Rough figures, taken from calculations and perturbed at random.

The E_bind (neutral defects, energy cost of separating the pair) obtained with approximate DFT-HSE06 for B on N's site next to Be on B's site in h-BN (P63/mmc) is 2.39 eV.
The table lists the approximate DFT-HSE06 E_bind (neutral defects, energy cost of separating the pair) for carbon on the oxygen site adjacent to lanthanum on the zirconium site in m-zirconium dioxide as about 3.3 eV.
The predicted E_bind (neutral defects, energy cost of separating the pair) for copper on the gallium site adjacent to indium on the gallium site in zinc blende gallium(III) arsenide, using approximate DFT-HSE06, is about -0.32 eV.
Evaluating the E_bind (neutral defects, energy cost of separating the pair) for Mo on In's site next to Sn on In's site in bixbyite In2O3 (Ia-3) with approximate DFT-HSE06 gives -0.5 eV.
Question: For beryllium on the gallium site adjacent to tin on the gallium site in cubic gallium(III) arsenide, what is the E_bind (neutral defects, energy cost of separating the pair) in approximate DFT-HSE06? Answer: 1.91 eV.
Checked the approximate DFT-HSE06 E_bind (neutral defects, energy cost of separating the pair) for lanthanum on the hafnium site adjacent to lanthanum on the hafnium site in monoclinic hafnia (remark: the host may rearrange around La_Hf–La_Hf(0)) and got about 0.7 eV.
The approximate DFT-HSE06 functional places the E_bind (neutral defects, energy cost of separating the pair) for Si on Ga's site next to Zn on Ga's site in zinc-blende GaAs (F-43m) at about 1.2 eV.
Our approximate DFT-HSE06 estimate of the E_bind (neutral defects, energy cost of separating the pair) for C on O's site next to S on O's site in α-quartz SiO2 (P3221) is about 0.85 eV.
Checked the approximate DFT-HSE06 E_bind (neutral defects, energy cost of separating the pair) for interstitial F next to interstitial F in bixbyite In2O3 (Ia-3) (remark: F_i–F_i(0) can rearrange into a lower defect; F_i–F_i can rearrange into a lower defect; F_i can rearrange into a lower defect) and got about -0.18 eV.
Our approximate DFT-HSE06 estimate of the E_bind (neutral defects, energy cost of separating the pair) for Be on In's site next to Zn on In's site in zinc-blende InP (F-43m) (remark: the host may rearrange around Be_In–Zn_In(0)) is about 0.3 eV.
In the approximate DFT-HSE06 description of niobium on the titanium site adjacent to a titanium vacancy in anatase titania (#141) (remark: the host may rearrange around Nb_Ti–v_Ti(0); the host may rearrange around v_Ti(0)), the E_bind (neutral defects, energy cost of separating the pair) is about 2.31 eV.
Here the E_bind (neutral defects, energy cost of separating the pair) for lithium on the gallium site adjacent to nitrogen on the oxygen site in monoclinic gallium(III) oxide is given by approximate DFT-HSE06 as 2.56 eV.
With exchange and correlation described by approximate DFT-HSE06, the E_bind (neutral defects, energy cost of separating the pair) for Hf on Al's site next to interstitial O in alpha-Al2O3 (R-3c) is 3.96 eV.
The approximate DFT-HSE06 data give the E_bind (neutral defects, energy cost of separating the pair) for selenium on the phosphorus site adjacent to a phosphorus vacancy in cubic indium(III) phosphide (#216) (remark: the host may rearrange around Se_P–v_P(0)) as about 0.6 eV.
[approximate DFT-HSE06] The E_bind (neutral defects, energy cost of separating the pair) for a gallium antisite on the zinc site adjacent to an oxygen self-interstitial in IGZO (InGaZnO4) (#10, ordered alloy) is about 0.9 eV.
Q: What is the approximate DFT-HSE06 E_bind (neutral defects, energy cost of separating the pair) for a germanium substitutional adjacent to a platinum substitutional in silicon-I? A: about 0.08 eV.
What does approximate DFT-HSE06 give for the E_bind (neutral defects, energy cost of separating the pair) of Sb on Si's site next to Sn on Ge's site in zinc-blende SiGe (F-43m, an ordered alloy) (remark: Sn_Ge(0) can rearrange into a lower defect)? 0.35 eV.
Approximate DFT-HSE06 E_bind (neutral defects, energy cost of separating the pair) for Te on Si's site next to interstitial Si in diamond cubic Si (Fd-3m) (remark: the host may rearrange around Te_Si–Si_i(0)): about 1.86 eV.
